Every entry in this file is a machine-learned estimate of what the listed functional would return, not a calculated or measured result. Some random noise has been added.

This section concerns RuAl(110) on Sr-terminated orthorhombic perovskite-type SrHfO3(101) with a sheet density of 1.4e15 P atoms per cm² trapped beneath the film (remark: not checked against measurements), whose relaxed work of separation in surrogate r²SCAN is 0.5 J m-2.
At the surrogate HSE level, the binding energy for neutral defects (positive means attraction) for selenium on the oxygen site next to palladium on the beryllium site in bromellite (beryllia) is 1.72 eV.
The surrogate r2SCAN+rVV10 data give the relaxed separation work (lower of the values for leaving the impurity on the film or on the substrate) for Na(110) in contact with litharge-type SnO(001) across an interface containing 10.4 atoms/nm² of Mn (remark: this method failed a lab check: a work of adhesion's change between two substrates) as about 0.6 J m-2.
Entry for a layer of Bi(0001) on a substrate of W-terminated tungsten carbide-type WC(0001) with 1.86 ML of H sandwiched between them (remark: not checked against measurements): surrogate r²SCAN work of separation (relaxed separated slabs minus the joined interface, per unit area, with the impurity on its preferred side) = about 0.65 J m-2.
For Al on Si's site next to B on Si's site in zinc-blende SiGe (F-43m, an ordered alloy), the surrogate HSE binding energy for neutral pair from neutral constituents (positive if bound) is 0.21 eV.
Surrogate r²SCAN interface segregation energy (lowest-energy interface site minus semiconductor bulk site) for P on the Si sublattice at the junction of Hf2Ga3 and Si(110) (remark: an idealized interface): -1.24 eV.
In the surrogate r²SCAN description of an extra O atom between lattice sites at the buried interface of a-SiO1.22N0.52-covered SiGe(001) (remark: an idealized interface; a learned potential made the glass), the dopant segregation energy (best interface site relative to the semiconductor interior, negative if the interface is preferred) is -1.6 eV.
We consider Sn on a host lattice site in the interfacial region of Pd/Ge(001) (remark: an idealized interface), for which the surrogate r²SCAN interface segregation energy (lowest-energy interface site minus semiconductor bulk site) is -0.8 eV.
If you need the segregation energy (dopant energy at the best interface site minus that inside the semiconductor) for the a-Y2O3/Si(001) heterointerface hosting Al at an interstitial site (remark: an idealized interface; a learned potential made the glass), surrogate r²SCAN gives about -3.8 eV.
